These calculated values have been blurred a little, so none is exact.

Based on approximate r2SCAN+rVV10 with HSE06 band edges, the CBO (HfZrO₄ relative to SnO) for HfZrO₄(001) (P-1) [baddeleyite (001)] on a SnO(001) (P4/nmm) substrate is estimated at 1.68 eV.
Using approximate HSE06 + SOC, we find that the VBO (AlAs relative to Al₀.₈₇₅Ga₀.₁₂₅As) for the AlAs/AlGaAs (Al content 87.5%) interface on GaAs(001) is about -0.2 eV.
At the approximate r2SCAN with HSE06 band edges level, the p-type barrier height for AlPt on amorphous HfO2 (remark: a learned potential made the glass; doubtful) is about 3.23 eV.
Next is the vacancy-Ti pair (V_Si–Ti_Si) in 4H-SiC (P6₃mc) (remark: Ti_Si–v_Si can rearrange into a lower defect), where approximate HSE06 puts the (2-/3-) level relative to the valence band maximum at 2.30 eV.
Q: What is the approximate r2SCAN metastable (+/0) level relative to the valence band maximum for the Ta-N pair (Ta_Hf–N_O) in monoclinic HfO₂? A: about 0.7 eV.
The approximate r2SCAN (VASP, relaxed, force limit: 0.01) data give the segregation energy E_seg from the bulk for the Ga-for-Si substitution in layer 2 of a-Ti₀.₅₀Si₀.₅₀/Si interface sample 7 (site 2, NN: 1 Ti + 4 Si) as -0.59 eV.
The approximate r2SCAN value of the impurity segregation energy (interface minus bulk GaAs) for the Mg-for-Ga or Mg-for-In substitution at the heterointerface of In₀.₅Ga₀.₅P on (001)-oriented GaAs (sheet concentration of 0.78×10¹⁴ atoms/cm²) is about -0.09 eV.
For the In₀.₄₃₇₅Al₀.₀₆₂₅Ga₀.₅P/In₀.₃₁₂₅Al₀.₆₈₇₅As₀.₁₈₇₅P₀.₈₁₂₅ interface on GaAs(110), the VBO (In₀.₄₃₇₅Al₀.₀₆₂₅Ga₀.₅P relative to In₀.₃₁₂₅Al₀.₆₈₇₅As₀.₁₈₇₅P₀.₈₁₂₅) at the approximate HSE06 + SOC level of theory is about 0.2 eV.
For a system consisting of substitutional N on Ge or Si sites at the Si₀.₇₅Ge₀.₂₅/Si(001) interface (sheet concentration of 1.69×10¹⁴ atoms/cm²) (remark: another sort of site lies lower; the alloy is an ordered stand-in; a nearly equal site gives another shift), the approximate HSE06 impurity segregation energy (interface minus bulk Si₀.₇₅Ge₀.₂₅) is -0.07 eV.
Here the upper bound on the 3D migration barrier for V_Hf-mediated Ta_Hf diffusion in HfO₂ (P2₁/c, monoclinic, -3 charge state) is given by approximate r2SCAN as about 4.3 eV.
If approximate r2SCAN is used for the H-Zn pair (Hᵢ–Zn_Al) in AlN, the resulting (0/2-) level relative to the valence band maximum is about 3.25 eV.
For In(101) on BeO(11−20) (wurtzite structure) (remark: this method failed a lab check: a work of adhesion's change between two substrates), we find the approximate r2SCAN+rVV10 work of separation to be about 0.11 J m⁻².
At the approximate HSE06 level, the (-/3-) level relative to the valence band maximum for the Si-La pair (Si_Al–La_Al) in sapphire (Al₂O₃) (remark: some electrons of La_Al–Si_Al(-3) may be the host's own) is 7.22 eV.
For GaAs(111)B (F-43m) on a Cu₂HgSiSe₄(010) (Pmn2₁) substrate, approximate r2SCAN+rVV10 with HSE06 band edges gives the VBO (GaAs relative to Cu₂HgSiSe₄) as about 1.30 eV.
According to approximate r2SCAN, the relative energy (substituting for Ga in atomic layer 3 of GaN, vs. main interface site) for the Cd-for-Ga or Cd-for-In substitution at the heterointerface of In₀.₂₅Ga₀.₇₅N on (0001)-oriented GaN (sheet concentration of 2.85×10¹⁴ atoms/cm²) (remark: a nearly equal site gives another shift) equals 0.18 eV.
Using approximate HSE06, we find that the (+/-) level's depth below the conduction band minimum for the Ti-N pair (Ti_Hf–N_O) in ZrHfO₄ (Pc, ordered mixed crystal) is about 3.28 eV.
[approximate r2SCAN+rVV10 with HSE06 band edges] The VBO (Sb₂S₃ relative to Ca₃BiN) for Sb₂S₃(100) (Pnma) on a Ca₃BiN(110) (Pm-3m) substrate is -1.43 eV.
As for the vacancy-In pair (V_Ga–In_Ga) in beta-Ga₂O₃ (C2/m) (remark: In_Ga–v_Ga can rearrange into a lower defect), the (-/2-) level relative to the valence band maximum with approximate HSE06 comes out at 2.10 eV.
